Output of a DFT surrogate for real and hypothetical materials (not calculations).

ML-r²SCAN+rVV10 with HSE06 band edges gives a cubic HfRu(110) contact to cubic LaP(100) (remark: this method failed a lab check) a hole barrier of 0.56 eV. ML-r²SCAN+rVV10 with HSE06 band edges predicts that a bcc Mo(110) contact to zinc-blende BeTe(100), lattice match 2 (remark: this method failed a lab check) has a hole barrier of 0.65 eV. ML-r²SCAN+rVV10 with HSE06 band edges gives a monoclinic TaAs2(20-1) contact to monoclinic MgGeO3(110) (remark: this method failed a lab check) a hole barrier of 3.71 eV. ML-r²SCAN+rVV10 with HSE06 band edges predicts that a ZrSi2-type HfGe2(021) contact to c-BN(110), lattice match 2 (remark: this method failed a lab check) has a hole barrier of 3.02 eV. ML-r²SCAN+rVV10 with HSE06 band edges gives Pm-3m FeRh(100) on Imma Zn2SnO4(001) [spinel (100)], fit 2 (remark: this method failed a lab check) a hole barrier of 2.71 eV. ML-r²SCAN+rVV10 with HSE06 band edges gives a L12 VRh3(100) contact to tetragonal BaO2(001) (remark: this method failed a lab check) a hole barrier of 1.40 eV. ML-r²SCAN+rVV10 with HSE06 band edges gives a trigonal Sb2Te(0001) contact to cubic Y2O3(110) (remark: this method failed a lab check) a hole barrier of 2.72 eV. ML-r²SCAN+rVV10 with HSE06 band edges gives a monoclinic Ni3Sn4(001) contact to TiO2(101) (I4_1/amd) (remark: this method failed a lab check) a hole barrier of 3.43 eV.